Estimates, from a fitted model

ML-estimated thermal conductivity λ [W/(m K)]:
TiC0.288Ga0.672, 21
Tl3TaSe4, 0.34
SrBr$_{0.5}$Cl$_{1.5}$, 1.3
NiNb$_2$Se$_6$, 3.9
Ga$_9$Tm$_3$Si$_2$C$_{11}$, 5.7
MgSiN$_2$Yb$_{0.016}$Tm$_{0.004}$O$_{0.03}$ [Pna2$_1$, orthorhombic], 18
Zr$_{0.4}$Ti$_{0.6}$CoSb [F$\bar{4}$3m, cubic], 13
DyFe4P0.15Sb11.85, 1.4
Gd$_{2.99}$Pb$_{0.01}$Fe$_5$O$_{12}$, 4.6
SmNaO$_2$, 4.1
Ag$_2$CsCl$_3$, 0.19
CoSrCsSCl$_3$, 0.9
CdLaSO, 2.4
LiCaF3, 3.8
S$_{0.01}$Te$_{0.99}$, 1.8
MgSi$_{0.6}$Ge$_{0.4}$N$_2$Yb$_{0.02}$O$_{0.03}$, 12
CeCs$_2$I$_6$, 0.53
Ir$_{0.536}$Zr$_{0.134}$S$_2$, 5.6
InSe2, 1.5
Os$_3$Ce$_3$Sb$_7$, 2.4
CuSbSeBr$_2$, 0.80
Sb$_2$Te$_{2.7}$Au$_{0.3}$, 0.76
Fe$_2$Mn$_3$O$_8$, 4.9
KZn₀.₉Cu₀.₁F₃ [Pm3̄m], 3.7